Crystal  Space group  Case  Method  Remark  Result
C8H4MnO4  Amm2  interstitial C, in the growth that favours it most  ML-r²SCAN with HSE06 band edges  further charges may be stable  E_form (EF at midgap) 3.35 eV
Hf2TiN4  P21/m  interstitial Ag, in the growth that favours it most  ML-r²SCAN with HSE06 band edges  further charges may be stable  E_form (EF at midgap) 3.58 eV
MgY2S4  Fd-3m  Al on Mg's site, in the growth that favours it most  ML-r²SCAN with HSE06 band edges  further charges may be stable  E_form (EF at midgap) -0.58 eV
MgCa3O4  Cmmm  bromine substitutional on oxygen (BrO), in the growth that favours it most  ML-r²SCAN with HSE06 band edges  further charges may be stable  E_form (EF at midgap) 0.95 eV
GaRbS2  C2/c  interstitial sulfur (S_{i}), in the growth that favours it most  ML-r²SCAN+rVV10 with HSE06 band edges  further charges may be stable  E_form (EF at midgap) 0.95 eV
BiIrS  P213  Se on S's site, in the growth that favours it most  ML-r²SCAN with HSE06 band edges  further charges may be stable  E_form (EF at midgap) 0.11 eV
MoCa3N4  Pmn2_1  missing nitrogen atom (VN), in the growth that favours it most  ML-r²SCAN with HSE06 band edges  further charges may be stable  E_form (EF at midgap) 0.83 eV
Cd2HgTe2Se  Cmc2_1  fluorine substitutional on tellurium (FTe), in the growth that favours it most  ML-r²SCAN+rVV10 with HSE06 band edges  further charges may be stable  E_form (EF at midgap) 1.10 eV
chalcopyrite-type SnZnSb2  -  calcium substitutional on zinc (CaZn), in the growth that favours it most  ML-r²SCAN+rVV10 with HSE06 band edges  further charges may be stable  E_form (EF at midgap) 1.68 eV
Cu2Ba2S3  C2/m  nitrogen interstitial (N_{i})  an ML model of the study of a defect (r²SCAN+rVV10, against HSE06's band edges)  further charges may be stable  ΔEf of the defect at midgap under optimal growth conditions for its formation 3.20 eV
BiInS3  P21/m  C on S's site, in the growth that favours it most  ML-r²SCAN+rVV10 with HSE06 band edges  further charges may be stable  E_form (EF at midgap) 3.53 eV
Sc3YSe6  P2_1/m  fluorine substitutional on selenium (FSe), in the growth that favours it most  ML-r²SCAN with HSE06 band edges  further charges may be stable  E_form (EF at midgap) 0.13 eV
Cu3In2GaSe6  C2  Ir on Cu's site  an ML model of the study of a defect (r²SCAN, against HSE06's band edges)  further charges may be stable  ΔEf of the defect at midgap under optimal growth conditions for its formation 2.32 eV
ordered Ga0.25Al1.75O3  R-3  beryllium substitutional on gallium (BeGa), in the growth that favours it most  ML-r²SCAN with HSE06 band edges  further charges may be stable  E_form (EF at midgap) 0.52 eV
Lu2GeO5  C2/c  zirconium substitutional on lutetium (ZrLu), in the growth that favours it most  ML-r²SCAN with HSE06 band edges  further charges may be stable  E_form (EF at midgap) -0.36 eV
AgLu2InS5  Cmc21  In on Lu's site, in the growth that favours it most  ML-r²SCAN with HSE06 band edges  further charges may be stable  E_form (EF at midgap) 0.40 eV
Li5BiTe  P63/mmc  F on Te's site, in the growth that favours it most  ML-r²SCAN with HSE06 band edges  further charges may be stable  E_form (EF at midgap) 1.45 eV
Na3BSe3  P21/m  Sr on Na's site, in the growth that favours it most  ML-r²SCAN+rVV10 with HSE06 band edges  further charges may be stable  E_form (EF at midgap) 0.92 eV
Sr11GeV24O72  Pm  Sr vacancy, in the growth that favours it most  ML-r²SCAN with HSE06 band edges  further charges may be stable  E_form (EF at midgap) 2.02 eV
GaAsS3  Cmc21  F on As's site, in the growth that favours it most  ML-r²SCAN with HSE06 band edges  further charges may be stable  E_form (EF at midgap) 0.75 eV
CeO2  Fm-3m  strontium substitutional on cerium (SrCe), in the growth that favours it most  ML-r²SCAN with HSE06 band edges  further charges may be stable  E_form (EF at midgap) 1.84 eV
TiTl4O3S  P2_1/m  missing oxygen atom (VO), in the growth that favours it most  ML-r²SCAN with HSE06 band edges  further charges may be stable  E_form (EF at midgap) 1.31 eV
AgBa2Sb  Fm-3m  hydrogen interstitial (H_{i}), in the growth that favours it most  ML-r²SCAN+rVV10 with HSE06 band edges  further charges may be stable  E_form (EF at midgap) 1.04 eV
ordered Zn0.8Cd0.2S  I-4m2  interstitial sulfur (S_{i}), in the growth that favours it most  ML-r²SCAN with HSE06 band edges  further charges may be stable  E_form (EF at midgap) 1.95 eV
BiYO3  Pnma  chlorine substitutional on oxygen (ClO), in the growth that favours it most  ML-r²SCAN with HSE06 band edges  further charges may be stable  E_form (EF at midgap) 2.65 eV
CdInAlO4  Imma  Sr on Cd's site, in the growth that favours it most  ML-r²SCAN with HSE06 band edges  further charges may be stable  E_form (EF at midgap) 1.24 eV
Ba2Ta2O7  C2/m  O vacancy, in the growth that favours it most  ML-r²SCAN with HSE06 band edges  further charges may be stable  E_form (EF at midgap) 0.76 eV
Sc2S3  Fddd  bismuth substitutional on sulfur (BiS)  an ML model of the study of a defect (r²SCAN, against HSE06's band edges)  further charges may be stable  ΔEf of the defect at midgap under optimal growth conditions for its formation 1.53 eV
SrMg(CO3)2  Pmc21  O vacancy, in the growth that favours it most  ML-r²SCAN with HSE06 band edges  further charges may be stable  E_form (EF at midgap) 2.24 eV
MgS  Fm-3m  fluorine substitutional on sulfur (FS), in the growth that favours it most  ML-r²SCAN with HSE06 band edges  further charges may be stable  E_form (EF at midgap) 0.24 eV
MgSO4  P2/c  O vacancy, in the growth that favours it most  ML-r²SCAN with HSE06 band edges  further charges may be stable  E_form (EF at midgap) 1.24 eV
W2SrTeO9  P2_1  missing oxygen atom (VO), in the growth that favours it most  ML-r²SCAN with HSE06 band edges  further charges may be stable  E_form (EF at midgap) 0.68 eV